According to ML-r²SCAN, the Sn3Yb5 (001) surface (space group I4/mcm, tetragonal) has a surface energy γ of 0.9 J/m².